| formula | method | remark | result |
|---|---|---|---|
| P42/mnm MgF2(100) on Pnnm InS(101) | ML-r²SCAN+rVV10 with HSE06 band edges | - | valence band offset of MgF2 with respect to InS -5.7 eV |
| perovskite GdGaO3(100)/tetragonal CuGaS2(110) interface, coincidence cell 2 | ML-r²SCAN+rVV10 with HSE06 band edges | 4f levels left out | valence band offset of GdGaO3 with respect to CuGaS2 -3.0 eV |
| scheelite CaWO4(112)/hexagonal MoSe2(0001) interface | ML-r²SCAN+rVV10 with HSE06 band edges | - | valence band offset of CaWO4 with respect to MoSe2 -3.1 eV |
| tetragonal SrO2(001)/tetragonal BaO2(001) interface | ML-r²SCAN+rVV10 with HSE06 band edges | - | valence band offset of SrO2 with respect to BaO2 -0.3 eV |
| P63/mmc BN(0001) on Immm CsS(101) | ML-r²SCAN+rVV10 with HSE06 band edges | - | valence band offset of BN with respect to CsS -2.9 eV |
| rhombohedral NaScO2(10-14)/tetragonal Ba4Sb2O(001) interface | ML-r²SCAN+rVV10 with HSE06 band edges | - | valence band offset of NaScO2 with respect to Ba4Sb2O -3.2 eV |
| P21/c Ba2TiO4(001) on Pm-3m KMgF3(110) | ML-r²SCAN+rVV10 with HSE06 band edges | - | valence band offset of Ba2TiO4 with respect to KMgF3 4.1 eV |
| tetragonal AlInAs2(001) [zincblende (100)]/cubic SrTiO3(110) interface, coincidence cell 2 | ML-r²SCAN+rVV10 with HSE06 band edges | - | valence band offset of AlInAs2 with respect to SrTiO3 2.9 eV |
| Fm-3m NaF(100) on P42/nmc HgI2(001) | ML-r²SCAN+rVV10 with HSE06 band edges | - | valence band offset of NaF with respect to HgI2 -2.3 eV |
| ferroelectric orthorhombic HfO2(100)/fluorite ThO2(110) interface | ML-r²SCAN+rVV10 with HSE06 band edges | - | valence band offset of HfO2 with respect to ThO2 -0.4 eV |
| P63/mmc BN(0001) on I-42d CuInSe2(101) | ML-r²SCAN+rVV10 with HSE06 band edges | - | valence band offset of BN with respect to CuInSe2 -1.2 eV |
| R3c ZnSnO3(11-20) on P42/mnm SnO2(100) | ML-r²SCAN+rVV10 with HSE06 band edges | - | valence band offset of ZnSnO3 with respect to SnO2 0.1 eV |
| tetragonal InGaSb2(100) [zincblende (110)]/tetragonal GeO2(101) interface | ML-r²SCAN+rVV10 with HSE06 band edges | - | valence band offset of InGaSb2 with respect to GeO2 3.1 eV |
| cubic SiGe(110)/cubic Xe(100) interface | ML-r²SCAN+rVV10 with HSE06 band edges | - | valence band offset of SiGe with respect to Xe 3.2 eV |
| Fm-3m Rb2PtCl6(110) on P-3m1 Ba3MgNb2O9(0001) | ML-r²SCAN+rVV10 with HSE06 band edges | - | valence band offset of Rb2PtCl6 with respect to Ba3MgNb2O9 -1.8 eV |
| hexagonal SrIn2P2(0001)/rhombohedral KPrS2(10-14) interface | ML-r²SCAN+rVV10 with HSE06 band edges | 4f levels left out | valence band offset of SrIn2P2 with respect to KPrS2 2.1 eV |
| cubic Li2S(110)/tetragonal Ba2CaWO6(112) interface | ML-r²SCAN+rVV10 with HSE06 band edges | - | valence band offset of Li2S with respect to Ba2CaWO6 1.5 eV |
| orthorhombic AgCuS(110)/orthorhombic Ba2ZnSb2(010) interface | ML-r²SCAN+rVV10 with HSE06 band edges | - | valence band offset of AgCuS with respect to Ba2ZnSb2 -0.6 eV |
| tetragonal CaMoO4(001)/orthorhombic P2O5(100) interface | ML-r²SCAN+rVV10 with HSE06 band edges | - | valence band offset of CaMoO4 with respect to P2O5 2.8 eV |
| zinc-blende ZnTe(110)/orthorhombic Ag3PS4(100) interface | ML-r²SCAN+rVV10 with HSE06 band edges | - | valence band offset of ZnTe with respect to Ag3PS4 0.9 eV |
| cubic ZnSe(110)/perovskite KTaO3(110) interface | ML-r²SCAN+rVV10 with HSE06 band edges | - | valence band offset of ZnSe with respect to KTaO3 2.7 eV |
| cubic KCl(100)/monoclinic HfS3(001) interface | ML-r²SCAN+rVV10 with HSE06 band edges | - | valence band offset of KCl with respect to HfS3 -0.7 eV |
| rhombohedral RbHoS2(0001)/monoclinic Ga2O3(100) interface | ML-r²SCAN+rVV10 with HSE06 band edges | 4f levels left out | valence band offset of RbHoS2 with respect to Ga2O3 3.8 eV |
| trigonal SiO2(10-11)/tetragonal AgInS2(101) interface | ML-r²SCAN+rVV10 with HSE06 band edges | - | valence band offset of SiO2 with respect to AgInS2 -3.3 eV |